# Output of a DFT surrogate for known or invented materials (not simulated directly)

compound & space group & system & functional & result \\
\hline
KCl (potassium chloride) & P63/mmc & (0001) surface & ML-r2SCAN & ionization potential (IP) 6.56 eV \\
Na2TaNbO4 & P-6m2 & at 300 kelvin & ML-r²SCAN+U & isotopically pure κ_ph 33 W m⁻¹ K⁻¹ \\